Rough figures, taken from calculations and perturbed at random

{"compound": "zinc-blende InP", "space_group": "F-43m", "system": "Se on P's site next to interstitial H", "method": "approximate hybrid DFT (HSE06)", "binding energy (energy released on pairing) for (Se_P-Hᵢ) (q = 0) from Se_P (q = +1) + Hᵢ (q = -1) [eV]": 0.49}
{"compound": "alpha-quartz SiO2", "space_group": "P3221", "system": "B on Si's site next to F on O's site", "method": "approximate hybrid DFT (HSE06)", "binding energy (energy released on pairing) for p-type limit, E_F = E_v [eV]": 0.93}
{"compound": "monoclinic zirconium oxide", "system": "nitrogen atom occupying an oxygen lattice site complexed with a lanthanum atom occupying a zirconium lattice site", "method": "approximate hybrid DFT (HSE06)", "binding energy (energy released on pairing) for (La_Zr-N_O) (q = 0) from La_Zr (q = -1) + N_O (q = +1) [eV]": 0.31}
{"compound": "diamond cubic Si", "space_group": "Fd-3m", "system": "vacancy of Si next to interstitial O", "method": "approximate hybrid DFT (HSE06)", "binding energy (energy released on pairing) for (V_Si-Oᵢ) (q = -1) from V_Si (q = -1) + Oᵢ (q = 0) [eV]": 1.58}
{"compound": "zinc telluride (ZnTe)", "system": "zinc vacancy complexed with a nitrogen atom occupying a tellurium lattice site", "method": "approximate hybrid DFT (HSE06)", "remark": "N_Te–v_Zn can rearrange into a lower defect", "binding energy (energy released on pairing) for neutral defects [eV]": 0.23}
{"compound": "diamond-cubic Ge", "space_group": "Fd-3m", "system": "N on Ge's site next to interstitial H", "method": "approximate hybrid DFT (HSE06)", "binding energy (energy released on pairing) for (N_Ge-Hᵢ) (q = 0) from N_Ge (q = -1) + Hᵢ (q = +1) [eV]": 1.78}
{"compound": "alpha-aluminium oxide", "space_group": "R-3c", "system": "germanium atom occupying an aluminum lattice site complexed with a germanium atom occupying an aluminum lattice site", "method": "approximate hybrid DFT (HSE06)", "binding energy (energy released on pairing) for (Ge_Al-Ge_Al) (q = -2) from Ge_Al (q = -1) + Ge_Al (q = -1) [eV]": -0.49}
{"compound": "monoclinic HfO2", "space_group": "P21/c", "system": "Sc on Hf's site next to Zr on Hf's site", "method": "approximate hybrid DFT (HSE06)", "binding energy (energy released on pairing) for (Sc_Hf-Zr_Hf) (q = -1) from Sc_Hf (q = -1) + Zr_Hf (q = 0) [eV]": 0.58}
{"compound": "gallium(III) nitride (GaN)", "system": "scandium atom occupying a gallium lattice site complexed with an arsenic atom occupying a nitrogen lattice site", "method": "approximate hybrid DFT (HSE06)", "binding energy (energy released on pairing) for (As_N-Sc_Ga) (q = +2) from As_N (q = +1) + Sc_Ga (q = 0) + h⁺ [eV]": 0.05}
{"compound": "hafnium zirconate (HfZrO₄)", "space_group": "Pc", "system": "oxygen vacancy complexed with a nitrogen atom occupying an oxygen lattice site, chemically ordered alloy", "method": "approximate hybrid DFT (HSE06)", "remark": "a level of N_O–v_O may be missing", "binding energy (energy released on pairing) for neutral defects [eV]": 2.23}
{"compound": "h-BN", "space_group": "P63/mmc", "system": "Be on B's site next to interstitial H", "method": "approximate hybrid DFT (HSE06)", "binding energy (energy released on pairing) for (Be_B-Hᵢ) (q = -2) from Be_B (q = -1) + Hᵢ (q = -1) [eV]": -1}
{"compound": "2H-tungsten(IV) selenide", "system": "tungsten divacancy", "method": "approximate hybrid DFT (HSE06)", "binding energy (energy released on pairing) for (V_W-V_W) (q = -2) from V_W (q = -1) + V_W (q = -1) [eV]": 2.27}